Estimates from a network trained on simulations for real and hypothetical materials (not first-principles results)

Compound & Space group & Functional & Formation energy [eV/atom] \\
\hline
Sc3Er5N8 & R-3m, #166 & ML-r2SCAN meta-GGA & -2.08 \\
FeCu2GeTe2O2 & Fmm2, #42 & ML-r2SCAN meta-GGA & -0.53 \\
NaOH·H2O & C2/m, #12 & ML-r2SCAN+rVV10 & -1.29 \\
Na6Li2Sn3PbO12 & Pmm2 & ML-r2SCAN meta-GGA & -1.81 \\